{"formula": "Mn2Mg3Al", "sg": "P4/mmm", "case": "neutral Al vacancy, Al-rich", "xc": "ML-r²SCAN", "formation enthalpy [eV]": 1.15}
{"formula": "monoclinic Mn10Al2Au3C2N3", "sg": "P21/m", "case": "neutral nitrogen monovacancy (V(N)), in the nitrogen-rich limit", "xc": "ML-r²SCAN", "formation enthalpy [eV]": 1.62}